{"compound": "PdGa5 on Ge(001)", "method": "ML-r2SCAN with HSE06 band edges", "remark": "this method failed a lab check", "electron barrier [eV]": 0.65}
{"compound": "CuMgO2", "space_group": "C2/m", "system": "(100) surface, from the bulk band edges", "method": "ML-HSE06 hybrid DFT", "ionization energy [eV]": 5.88}
{"compound": "Ge2BeSiTe4", "space_group": "Pmn21", "system": "hydrogen interstitial (H_i)", "method": "an ML model of the study of a defect (r2SCAN+rVV10, against HSE06's band edges)", "remark": "further charges may be stable", "defect's formation energy in mid-gap, under the growth that favours it [eV]": 1.14}
{"compound": "Ca8ZnN4(210) slab", "space_group": "I4/m", "method": "ML-r2SCAN meta-GGA", "surface energy [J/m²]": 0.68}
{"compound": "barium hexafluoroantimonate (BaSb2F12)", "space_group": "P-1", "system": "nitrogen at the antimony position (N_Sb), at the chemical potential limit most favorable to the defect", "method": "ML-r2SCAN+rVV10 with HSE06 band edges", "remark": "further charges may be stable", "formation energy with Fermi level in mid gap [eV]": 5.15}
{"compound": "SrSn0.25Ti0.75O3/CaSnO3 heterojunction, pseudomorphic on KTaO3(001)", "method": "an ML model of a dielectric-dependent hybrid with spin–orbit coupling", "remark": "this method failed a lab check", "hole barrier from the first layer into the second [eV]": 0.80}
{"compound": "SbMoP2O8", "space_group": "P42/mnm", "method": "ML-r2SCAN meta-GGA", "estimated band gap [eV]": 1.93}
{"compound": "Ga6Ti6Hf", "space_group": "P6/mmm", "method": "ML-r2SCAN meta-GGA", "bulk modulus [GPa]": 126}
{"compound": "Al(111) on a WO3(010) substrate", "method": "ML-r2SCAN+rVV10 with HSE06 band edges", "electron barrier [eV]": -0.11}
{"compound": "Ti2AlN(0001)/K2S(111) interface", "method": "ML-r2SCAN+rVV10 with HSE06 band edges", "remark": "this method failed a lab check", "electron barrier [eV]": 1.13}
{"compound": "ordered ZnSn1.5Ge0.5P2", "space_group": "P-4", "method": "ML-r2SCAN+rVV10", "shear modulus [GPa]": 40.7}
{"compound": "MgK2SF2", "space_group": "Pnma", "method": "ML-r2SCAN meta-GGA", "electronic permittivity by r2SCAN": 2.59}